Estimated by a model fitted to DFT

| compound | functional | remark | interfacial work of separation [J/m²] |
|---|---|---|---|
| tetragonal BaHI (001) on monoclinic Y$_2$GeO$_5$ (10$\bar{1}$) | ML-predicted r²SCAN+rVV10 | - | 0.4 |
| Im-3m W(110) on F-43m ErNiSb(110) | ML-predicted r²SCAN+rVV10 | this method failed a lab check: work of separation | 3.6 |
| hexagonal Zr (0001) on tetragonal Sr$_2$TiO$_4$ (001) | ML-predicted r²SCAN+rVV10 | this method failed a lab check: work of separation | 1.8 |
| cubic Pt (100) on cubic Nb (111) | ML-predicted r²SCAN+rVV10 | - | 6.3 |
| F-43m VFeSb(110) on R-3m CuGaO2(01-12) | ML-predicted r²SCAN+rVV10 | - | 1.3 |
| tetragonal Mo$_2$N (001) on tetragonal LaOF (001) | ML-predicted r²SCAN+rVV10 | this method failed a lab check: work of separation | 1.2 |
| cubic Pt (111) on trigonal SnS$_2$ (0001) | ML-predicted r²SCAN+rVV10 | this method failed a lab check: work of separation | 1.1 |
| Cs2PtCl6(111) with a Bi2Ir2O7(111) overlayer | ML-predicted r²SCAN+rVV10 | this method failed a lab check: work of separation | 0.9 |